Note: every value here is a machine-learned estimate of the named method's result; none was calculated or measured. Some random noise has been added.

As for a layer of Pt (111) on a substrate of TiSi-terminated Ti₅Si₃ (0001) (Mn5Si3 structure) with sulfur at 6.3 atoms per nm² sandwiched between them (remark: not checked against measurements), the relaxed separation work (lower of the values for leaving the impurity on the film or on the substrate) with ML-estimated r²SCAN comes out at 1.38 J/m².
Turning to Pb (001) in contact with TaN-terminated TaN (11-21) (ε-TaN structure) across an interface containing oxygen at 7.6 atoms per nm² (remark: this method has passed no lab check, and failed one on pairs that react), the ML-estimated r²SCAN+rVV10 relaxed separation energy per unit area amounts to 0.61 J/m².
For the relaxed work of separation (cost per unit area of detaching the film, with the impurity on the more favourable face) of the Bi (0001)/WO₃ (001) (monoclinic tungsten trioxide structure) junction incorporating 2.8e14 atoms/cm² of chromium (remark: this method failed a lab check: a work of adhesion's change between two substrates), ML-estimated r²SCAN+rVV10 yields 0.5 J/m².
The short answer is that the ML-estimated r²SCAN+rVV10 relaxed separation work for Au (111)/NiSi₂ (110) (fluorite structure) with 1.00 ML of chlorine between film and substrate (remark: this method has passed no lab check, and failed one on pairs that react) is about 1.16 J/m².
With exchange and correlation described by ML-estimated r²SCAN+rVV10, the relaxed adhesion energy (work per area to split the interface, minimized over which surface keeps the impurity) for W (110) on YF₃ (001) (β-YF3 structure) with nitrogen impurities at 1.1e15 cm⁻² between them (remark: this method failed a lab check: a work of adhesion's change between two substrates) is 1.2 J/m².
If you need the work of separation for W (110) on C-terminated W₂C (110) (ζ-Fe2N structure) with an amount of nitrogen equivalent to 0.32 ML between them (remark: this method has passed no lab check, and failed one on pairs that react), ML-estimated r²SCAN+rVV10 gives 3.4 J/m².
Density functional theory with ML-estimated r²SCAN+rVV10 puts the relaxed adhesion energy (work per area to split the interface, minimized over which surface keeps the impurity) for an overlayer of Ta (110) on MoSi-terminated Mo₃Si (001) (A15 structure) with 5.3 carbon atoms per square nanometre at the buried interface (remark: this method has passed no lab check, and failed one on pairs that react) at about 3.92 J/m².
In the case of Sc (0001) deposited over oxygen at 3/4 monolayer coverage on B-terminated ZrB₂ (0001) (aluminium diboride structure) (remark: not checked against measurements), the relaxed interfacial work of separation from ML-estimated r²SCAN is 6.6 J/m².
The short answer is that the ML-estimated r²SCAN+rVV10 work of separation (relaxed separated slabs minus the joined interface, per unit area, with the impurity on its preferred side) for a layer of Nb (110) on a substrate of HfSiO₄ (101) (zircon structure) with 9.7e14 manganese atoms per square centimetre sandwiched between them (remark: this method failed a lab check: a work of adhesion's change between two substrates) is 2.19 J/m².
For a system consisting of the Au (001)/C-terminated WC (0001) (tungsten carbide structure) boundary decorated with 13.7 chlorine atoms per square nanometre (remark: not checked against measurements), the ML-estimated r²SCAN relaxed interfacial work of separation is 0.4 J/m².
The ML-estimated r²SCAN+rVV10 prediction for the impurity-modified work of separation of the Ru (0001)/HfO₂ (001) (baddeleyite structure) interface after the addition of 5.1e14 zirconium atoms per square centimetre (remark: this method failed a lab check: a work of adhesion's change between two substrates) is about 2.5 J/m².
Using ML-estimated r²SCAN, we find that the work of separation for the Au (001)/MoB₂ (10-14) (rhombohedral MoB₂ structure) interface after the addition of carbon impurities at 1.3e15 cm⁻² (remark: not checked against measurements) is about 0.64 J/m².
When the NiAl (110)/Mo₂C (111) (ζ-Fe2N structure) stack with 4.1 oxygen atoms per square nanometre between the layers (remark: this method has passed no lab check, and failed one on pairs that react) is treated with ML-estimated r²SCAN+rVV10, the relaxed adhesion energy (work per area to split the interface, minimized over which surface keeps the impurity) is about 2.1 J/m².
This section concerns CoAl (110) on MoB₂ (10-14) (rhombohedral MoB₂ structure) with 1.0e15 atoms/cm² of chlorine between them (remark: this method has passed no lab check, and failed one on pairs that react), whose work of separation (relaxed, with the impurity staying on whichever surface gives the lower energy) in ML-estimated r²SCAN+rVV10 is 0.98 J/m².
The ML-estimated r²SCAN+rVV10 prediction for the relaxed work of separation of the Cd (0001)/RhSi (001) (FeSi structure) interface after the addition of sulfur at a dose of 7.3e14 cm^-2 (remark: this method has passed no lab check, and failed one on pairs that react) is 0.8 J/m².
[ML-estimated r²SCAN] The work of separation (relaxed separated slabs minus the joined interface, per unit area, with the impurity on its preferred side) for Au (111) on WB (112) (α-MoB structure) with nitrogen at 0.88 monolayer coverage where the two meet (remark: not checked against measurements) is 0.36 J/m².
Turning to an interface holding carbon at 1/3 monolayer coverage between Pt (111) and Ni₂B (101) (CuAl2 structure) (remark: this method has passed no lab check, and failed one on pairs that react), the ML-estimated r²SCAN+rVV10 impurity-modified work of separation amounts to 3.62 J/m².
